Output of a DFT surrogate (not first-principles results).

Calculations on the interface between Pb3Ni and amorphous ZrO2 with ML-r²SCAN (remark: a learned potential made the glass; this method failed a lab check) yield an effective gate work function φm,eff of 4.2 eV.

Calculations on the interface between crystalline W3Nb and amorphous HfO2 with ML-r²SCAN (remark: a learned potential made the glass; this method failed a lab check) yield an effective gate work function φm,eff of 3.9 eV.